SbAs₃Se₆ (space group P2₁/m), Sn-on-As substitution by ML-r2SCAN+rVV10 with HSE06 band edges (remark: further charges may be stable) -> acceptor ionization energy (0/−1) 0.16 eV